Estimates from a network trained on simulations for known or invented materials:

formula  symmetry  case  method  ionization potential [eV]
germanium(IV) oxide(023)  Pbcn  from the bulk band edges  ML-HSE06  9.51